Values estimated by a neural network for known or invented materials:

ML-r2SCAN predicts that the (010) surface of LaIn11Ag (C2/m) has a vacuum work function of 3.97 eV. ML-r²SCAN+D4 predicts that arsenic (110) (#74) has a vacuum work function of 4.65 eV. ML-r2SCAN predicts that Rh$_3$Sn$_2$Bi (10-11) (#191) has a vacuum work function of 4.48 eV. ML-r2SCAN predicts that the (001) surface of Sr3Mg7Ga4 (C2/m) has a vacuum work function of 3.23 eV.